Estimated by a model fitted to DFT

Formula & Theory & W$_{sep}$ [J m-2] \\
\hline
ZnAl$_2$S$_4$ (111)/BiPO$_4$ (0001) & surrogate r²SCAN+rVV10 & 1.5 \\